Rough figures, taken from calculations and perturbed at random.

Going by approximate r2SCAN, the ΔG_seg at grain boundaries for molybdenum containing dissolved nitrogen at 750 kelvin should be about -1.99 eV.
Our approximate r2SCAN estimate of the ΔG_seg at grain boundaries for Nb in Ta at 900 K is -0.45 eV.
Estimated ΔG_seg at grain boundaries for tantalum containing dissolved tellurium at 600 kelvin (approximate r2SCAN): -0.94 eV.
[approximate r2SCAN] The ΔG_seg at grain boundaries for La in Pt at 900 K is about -1.3 eV.
Our approximate r2SCAN estimate of the ΔG_seg at grain boundaries for Ta solute in hcp Co at 800 K is about -0.41 eV.
The predicted ΔG_seg at grain boundaries for palladium containing dissolved tellurium at 700 kelvin, using approximate r2SCAN, is -0.64 eV.
Question: For Sb in Ag at 600 K, what is the ΔG_seg at grain boundaries in approximate r2SCAN? Answer: -0.16 eV.
Approximate r2SCAN ΔG_seg at grain boundaries for titanium containing dissolved manganese at 400 kelvin: about -0.22 eV.
Approximate r2SCAN | palladium containing dissolved chlorine at 550 kelvin | ΔG_seg at grain boundaries | about -0.82 eV
With approximate r2SCAN, the ΔG_seg at grain boundaries for La in Pt at 900 K is -1.3 eV.
We report the approximate r2SCAN ΔG_seg at grain boundaries for Nb in Ni at 900 K as about -0.5 eV.
The approximate r2SCAN ΔG_seg at grain boundaries for cobalt containing dissolved ruthenium at 400 kelvin is about -0.26 eV.
Using approximate r2SCAN, we find that the ΔG_seg at grain boundaries for gold containing dissolved bismuth at 750 kelvin is -0.51 eV.
Evaluating the ΔG_seg at grain boundaries for titanium containing dissolved zirconium at 550 kelvin with approximate r2SCAN gives about -0.3 eV.
The ΔG_seg at grain boundaries for molybdenum containing dissolved palladium at 900 kelvin, according to approximate r2SCAN, is about -0.87 eV.
[approximate r2SCAN] The ΔG_seg at grain boundaries for tungsten containing dissolved ruthenium at 700 kelvin is -1.34 eV.
Based on approximate r2SCAN, the ΔG_seg at grain boundaries for molybdenum containing dissolved vanadium at 500 kelvin is estimated at about 0.2 eV.
